* Ir₃Ga₄Ge₃ (space group Im3̄m): ML-DFT-r2SCAN interband ε2 (5 eV) 13.5
* Zr₂AuCu (space group P4/mmm): ML-DFT-r2SCAN interband ε2 (5 eV) 9.2
* Mg₂Ir₃Ge (space group Cmmm): ML-DFT-r2SCAN interband ε2 (5 eV) 7.63
* Co₂Zn₅Ga (space group Pbam): ML-DFT-r2SCAN interband ε2 (5 eV) 10.3
* Cr₂PdSiTe₄ (space group I4̄2m): ML-DFT-r2SCAN interband ε2 (5 eV) 8.9
* Ta₂₄Nb₅V₄Ge₁₅ (space group Pba2): ML-DFT-r2SCAN interband ε2 (5 eV) 11.8
* Ti₃Ir₂Lu₄ (space group C2/m): ML-DFT-r2SCAN interband ε2 (5 eV) 8.9
* ErRuZn4 (space group Cmcm): ML-DFT-r2SCAN interband ε2 (5 eV) 6.96
* Y₆Fe₃Sn₂Ge₄ (space group C2/m): ML-DFT-r2SCAN interband ε2 (5 eV) 9.1
* CaSm(BO₃)₂ (space group R3̄): ML-DFT-r2SCAN interband ε2 (5 eV) 0.583
* ordered Hf₀.₅Zr₀.₅TiBr (space group I4mm): ML-DFT-r2SCAN interband ε2 (5 eV) 6.99
* TiCuAl₂ (space group P4/mmm): ML-DFT-r2SCAN interband ε2 (5 eV) 13.2